Estimates, from a fitted model

For each compound: ML-estimated band gap [eV]; ML-estimated Debye θ [kelvins]
Te2Au2O7 [Pba2, orthorhombic], 1.77 256
Ho5Nb2O12, 3.84 434
Al0.64In0.1287Ga0.0013Fe0.23N, 2.39 663
Sr2B5, 1.39 601
HfMoS4, 1.05 254
Sn2B6O11, 4.50 596
KAgSnSe3, 1.61 155
HSbS2, 2.14 195
Zn0.37Cu0.63O, 1.51 361
Sr2SnS5, 2.26 264
Al0.85Cd0.15As, 2.20 342
Ba0.8Sr1.2In2Se5, 2.22 194
HfCu0.05S0.8Se1.2, 1.38 207
ErBiSe2S9, 1.47 195
EuTiBrO3, 2.62 311
KNa9CdB4O12, 4.16 415